{"formula": "Mg2BeO3", "sg": "Imm2, #44", "case": "Li_Be center", "xc": "ML-DD-RSH-CAM", "remark": "further charges may be stable", "(0/−1) thermodynamic transition level above the valence band edge [eV]": 2.56}
{"formula": "amorphous SiO2/HfO2 stack with an oxide layer whose cations are 75% thorium and 25% molybdenum", "xc": "ML-r²SCAN", "remark": "a learned potential made the glass; this method failed a lab check; the HfO2 is largely crystalline", "ΔV_T [V]": -0.314}
{"formula": "(110) CsCuFeF6 surface", "sg": "P-1, #2", "xc": "ML-r²SCAN+U", "surface energy γ [J/m2]": 0.35}
{"formula": "(10-11) Si2GaN surface", "sg": "P63/mmc, #194", "xc": "ML-r²SCAN", "r2SCAN-calculated oxygen adsorption energy ΔE_O [eV]": -1.39}
{"formula": "(001) BaTi8NbGa26AlCl5 surface", "sg": "I4mm, #107", "xc": "ML-RPBE", "DFT-RPBE adsorption energy E_ads of H [eV]": 0.07}
{"formula": "MgFeRu4Ga2", "sg": "P4/mmm, #123", "xc": "ML-r²SCAN", "K_0 [GPa]": 205}
{"formula": "TaB2/Si (111) Schottky contact, with interfacial Pt", "xc": "ML-r²SCAN", "interfacial energy σ [J/m2]": 0.66}
{"formula": "Mg6MnCaO8", "sg": "P4/mmm, #123", "case": "300 K", "xc": "ML-r²SCAN+U", "phonon thermal conductivity of the isotopically pure crystal [W m-1 K-1]": 14.2}
{"formula": "junction between CdSe and In0.0625Al0.9375Sb on a (001) GaSb substrate", "xc": "ML-HSE06 + spin-orbit coupling", "remark": "this method failed a lab check", "valence band offset ΔE_v (positive if lower in the second layer) [eV]": -1.21}
{"formula": "ML GeS/TiN (100)", "xc": "ML-r²SCAN+rVV10 with HSE06 band edges", "remark": "this method failed a lab check", "electron barrier height [eV]": 0.29}
{"formula": "Y4Au3Al", "sg": "Pmm2, #25", "xc": "ML-r²SCAN", "elastic shear modulus [GPa]": 23.8}
{"formula": "Sr2MgBi2", "sg": "Cmc21, #36", "xc": "ML-r²SCAN", "ion-clamped dielectric constant (r²SCAN)": 9.9}